Machine-learning estimates, not calculations

Formula & Case & Method & Remark & Result \\
\hline
zinc-blende GaSb & P_Sb substitution beside a silver atom occupying a gallium site & ML-HSE06 & - & binding energy (positive if they attract) (Fermi level at mid-gap) 0.24 eV \\
alpha-Al2O3 & O atom at an interstitial site beside P in place of one Al atom & ML-HSE06 & shallow levels aren't counted & ε(-4/-6) referenced to the valence band edge 7.8 eV \\